The (110) surface of K2Re3S6 [C2/c] (from the bulk band edges) was studied in ML-HSE06 hybrid DFT, where its ionization energy equals 4.19 eV.
Ag(111) on GaN(10−10) (wurtzite structure) was studied in ML-r2SCAN+rVV10 (remark: this method failed a lab check), where its work of separation equals 1.41 J/m².